Values estimated by a neural network for materials that may not exist

[ML-r2SCAN+U] Ba3Ce2(CO3)5F2 (C2/m): T_Debye = 371 K
[ML-r2SCAN] Ti2Co2Rh2GeSi (P-4m2): stiffness matrix element C11 = 333 GPa
[ML-r2SCAN+rVV10] RaPt4S11 (Pm): zero-point energy = 43 meV per atom
[ML-r2SCAN] Co6Zn5Si (Cmmm): Fermi-level spin polarization magnitude = 0 %
[ML-r2SCAN] Ba2Al10PdPtAu2 (Cm): (ρλ)_max (worst transport axis) = 31 ×10⁻¹⁶ Ω m²
[ML-r2SCAN] SrY2Zr6N9 (P-31m): V/N = 13 A^3/atom
[ML-r2SCAN with spin–orbit coupling] KInTe (Cmcm): VB spin splitting = 0.0 meV
[ML-r2SCAN] ScFe3Mo4 (Cmcm): total density of states (TDOS) at E_F = 0.8 per eV per atom
[ML-r2SCAN] Ba2Ni2As2S (C2/m): Debye sound velocity v_D = 2.4 km/s
[ML-r2SCAN shifted to the HSE06 gap] LiCaInN2 (P21/c): maximum theoretical PV efficiency for a 0.5-micrometer-thick absorber (direct absorption only) = 18 %
[ML-r2SCAN] Y2NbSi6 (C222): optical reflectivity R at 450 nm = 51 %
[ML-r2SCAN] Pt4AuIn5 (P4/mmm): imaginary part of the interband dielectric function at 1.25 eV = 14
[ML-r2SCAN] CaIn2Ni2 (I4/mmm): zero-point energy = 25 meV per atom
[ML-r2SCAN+rVV10 with HSE06 band edges] PtTe2(0001) on top of ZnTe(110) (remark: this method failed a lab check): p-type SBH = 0.8 eV
[ML-HSE06] GaSiSe (R-3m), neutral vacancy on the selenium sublattice (V_Se): change in total supercell magnetisation on introducing a vacancy = 0.00 μ_B
[ML-r2SCAN] La4TiGa3 (P4/mmm): Pugh ratio (K/G) = 1.8